Rough figures, taken from calculations and perturbed at random

Q: What does approximate DFT-r2SCAN give for C(i) migration in boron arsenide (space group F-43m, No. 216) (zinc-blende, charge state -2)?
A: The migration barrier (at least along [0 0 1]) is 1.17 eV.

Q: What does approximate DFT-HSE06 give for the F-Ge pair (F(N)–Ge(Ga)) in hexagonal gallium nitride?
A: The binding energy (positive if they attract) (F_N(+2) + Ge_Ga(+1) → F_N–Ge_Ga(+3)) is -1.49 eV.

Q: What does approximate DFT-HSE06 give for the Cl-Sc pair (Cl(C)–Sc(Si)) in 4H-silicon carbide?
A: The transition level above valence band (0/-1) is 2.94 eV.

Task: estimate the approximate DFT-HSE06 result for the H interstitial (H(i)) in disilicon dinitride oxide (space group Cmc21, No. 36).
Answer: transition level above valence band (+1/-1) 3.69 eV

Task: estimate the approximate DFT-HSE06 result for Be on B's site next to a vacancy of N in BN (space group F-43m) (remark: v_N can rearrange into a lower defect).
Answer: binding energy (positive if they attract) (Be_B(-1) + v_N(+3) → Be_B–v_N(+2)) 2.82 eV

Task: estimate the approximate DFT-HSE06 result for the Ga-Ni pair (Ga(Si)–Ni(i)) in silicon-I.
Answer: binding energy (positive if they attract) (Fermi level at the conduction band's bottom) -0.21 eV

Q: What does approximate DFT-r2SCAN give for Si(i) migration in YAG (space group Ia-3d, No. 230) (garnet, charge state +4)?
A: The migration barrier (in all three dimensions) is 2.05 eV.

Q: What does approximate DFT-HSE06 give for the S-Ga pair (S(O)–Ga(i)) in β-gallium oxide (space group C2/m, No. 12) (remark: S_O–Ga_i(+7) may not be converged; S_O–Ga_i(+5) may not be converged)?
A: The transition level above valence band (+7/+5) is 0.14 eV.

Q: What does approximate DFT-HSE06 give for O on Se's site next to a vacancy of Se in 2H-WSe2 (space group P63/mmc)?
A: The binding energy (positive if they attract) (O_Se(0) + v_Se(-1) → O_Se–v_Se(-1)) is 0.8 eV.

Q: What does approximate DFT-HSE06 give for Si on Hf's site next to Ti on Hf's site in HfO2 (space group Pca21)?
A: The transition level above valence band (-1/-2) is 5.27 eV.

Q: What does approximate DFT-r2SCAN give for diffusion of Al-site Zn via Al vacancies in alumina (space group R-3c, No. 167) (corundum, charge state -4) (remark: The guest and the vacancy have formal charges of one sign, so they may repel, and be kept together only by the definition)?
A: The migration barrier (along [1 2 -1]) is 2.8 eV.

Task: estimate the approximate DFT-r2SCAN result for Zr(i) migration in calcium fluoride (space group Fm-3m, No. 225) (fluorite-type, charge state +4) (remark: 2 of the search's elastic bands or relaxations gave no result, which could hide a lower path; In r2SCAN a form with the displaced host atom further from the guest, or the host further rearranged, lies up to 0.8 eV below the lowest compact form; The r2SCAN search in 324 sites also met a path whose top is at only about 2.4 eV; The lowest form's or the saddle's largest moves, in the smaller cell and then in HSE06, add up to over 0.8 Å, so HSE06's value is less sure).
Answer: migration barrier (in all three dimensions) 2.44 eV